Approximate values from a learned model for known or invented materials (not calculations):

Si₀.₇₄B₀.₂₆O₁.₂₉N₀.₃₉ glass was studied in ML-r²SCAN with HSE06's shift (remark: a learned potential made the glass; this method failed a lab check), where its predicted Tauc band gap equals 5.69 eV.

Within ML-r2SCAN, an AlRe/HfO₂ gate stack (remark: a learned potential made the glass; this method failed a lab check) is found to have an eWF of 3.65 eV.

Within ML-HSE06 + SOC, AlSb₀.₈₁₂₅As₀.₁₈₇₅/Al₀.₁₂₅In₀.₈₇₅As, strained to InAs (001) (remark: this method failed a lab check) is found to have a ΔE_v (AlAs₀.₁₈₇₅Sb₀.₈₁₂₅ relative to In₀.₈₇₅Al₀.₁₂₅As) of 0.16 eV.

Within ML-r2SCAN, the Hf₅Ge₃/c-BN(001) interface is found to have an interface energy of 3.10 J/m².

Within ML-r2SCAN, the a-SiO₂/a-HfO₂ interface with Na–Ho oxide interlayer (cation ratio 75:25) (remark: a learned potential made the glass; this method failed a lab check; the HfO2 is largely crystalline) is found to have a ΔV_T of -1.347 V.

Within ML-r2SCAN, Ga₂SiS (Pmm2) is found to have a predicted energy gap of 1.12 eV.

a film of cubic YMg(111) on hexagonal Rh(0001) was studied in ML-r²SCAN+rVV10 (remark: this method failed a lab check), where its ideal work of separation (W_sep) equals 4.14 J/m².

Within ML-r2SCAN, the Pd₃Sn/InAlAs₂(001) interface is found to have an interface energy of 0.58 J/m².

Within ML-r²SCANh, the ruthenium strontium oxide RuSrO₃ (R3̄) is found to have a high-frequency dielectric constant of 5.86.

amorphous Si75Zr21Ca4 oxide was studied in ML-r²SCAN with HSE06's shift (remark: a learned potential made the glass; this method failed a lab check), where its predicted Tauc band gap equals 5.99 eV.

Within ML-PBEsol, the aluminum tin nitride Al₂Sn₃N₄ (R3m) is found to have a room-temperature resistivity of 20.9 micro-ohm cm.

Hf₂ScTaMo₂Ir₂ (R3m) was studied in ML-r2SCAN, where its ΔH_f equals -0.61 eV/atom.

The (1 1 1) face of cobalt hafnium phosphide CoHf₂P₂ (P4₃32) was studied in ML-r2SCAN, where its WF equals 4.13 eV.

Within ML-r²SCAN+D3, S₅₀As₃₃Te₁₃Sb₄ glass (remark: a learned potential made the glass) is found to have a ΔE_form of -0.03 eV/atom.

Within ML-HSE06 + SOC, Cd₀.₄₃₇₅Mg₀.₅₆₂₅S₀.₉₃₇₅Se₀.₀₆₂₅/Ga₀.₆₈₇₅Al₀.₃₁₂₅As, strained to GaP (110) (remark: this method failed a lab check) is found to have a ΔE_v (Cd₀.₄₃₇₅Mg₀.₅₆₂₅S₀.₉₃₇₅Se₀.₀₆₂₅ relative to Al₀.₃₁₂₅Ga₀.₆₈₇₅As) of -1.85 eV.

Te on Si's site in BeCdSi2P4 (I-4) was studied in ML-r²SCAN with HSE06 band edges (remark: further charges may be stable), where its ε(+/0) − E_v equals 1.32 eV.

CaO-doped SiO₂ glass (11 mol% CaO) was studied in ML-r²SCAN+rVV10 (remark: a learned potential made the glass), where its gravimetric density equals 2.34 g/cm3.

amorphous In32Sn28Zn27W13 oxide was studied in ML-r²SCAN+rVV10 (remark: a learned potential made the glass), where its per-atom formation energy equals -1.82 eV/atom.

a TlV/SiO₂ gate stack was studied in ML-r2SCAN (remark: a learned potential made the glass; this method failed a lab check), where its eWF equals 3.87 eV.

glassy Si0.8Ti0.2O1.825N0.117 was studied in an ML model of a learned potential, where its specific mass equals 2.43 g/cm3.

Within ML-HSE06 + SOC, Ga₀.₆₂₅In₀.₃₇₅As/ZnTe, strained to GaSb (001) (remark: this method failed a lab check) is found to have a ΔE_v (In₀.₃₇₅Ga₀.₆₂₅As relative to ZnTe) of 0.30 eV.

BaHf(BO₃)₂ (R3̄c) was studied in ML-PBE0, where its high-frequency dielectric constant equals 2.99.

The (1 0 0) face of nickel silicide Ni₄Si₃ (Pmc2₁) was studied in ML-r2SCAN, where its WF equals 4.84 eV.

Within ML-r²SCAN+rVV10, the (110) surface of C28H24N2O2S (C2) is found to have an E_vac − E_VBM of 5.24 eV.

Within ML-r2SCAN, the Sc-In-Sn compound Sc₆In₅Sn (Cmmm) is found to have a plasma frequency of 3.57 eV.

a bilayer of Hf₂Se₅ was studied in ML-r²SCAN+rVV10 (remark: this method failed a lab check), where its work of adhesion (W_ad) equals 0.327 J/m².

bilayer TiNbS4 was studied in ML-r²SCAN+rVV10 (remark: this method failed a lab check), where its work of adhesion (W_ad) equals 0.349 J/m².

Within ML-r2SCAN, Hf₀.₈₅Si₀.₁₅O₂ glass (remark: a learned potential made the glass) is found to have a static relative permittivity ε_r of 16.2.

Within ML-r2SCAN, Ca3Al2O6 (R-3c) (at 300 K) is found to have a monoisotopic lattice thermal conductivity of 2.48 W m-1 K-1.

Within ML-r2SCAN, the (105) surface of SrLa2Se4 (I-42d) is found to have a surface formation energy of 0.68 J/m².

Fd-3m Si(111) on P4/nmm Ba2OTe(001) was studied in ML-r²SCAN+rVV10 with HSE06 band edges, where its ΔE_v (Si relative to Ba₂OTe) equals 1.22 eV.

Within ML-r²SCAN+rVV10, Bi₆SbTe₆N (Pm) is found to have a predicted energy gap of 0.16 eV.